Surrogate-model predictions

Q: What does ML-r2SCAN+rVV10 give for Pm-3m YbHg(100) on Fm-3m LaTe(100)?
A: The work of separation (WoS) is 1.2 J m⁻².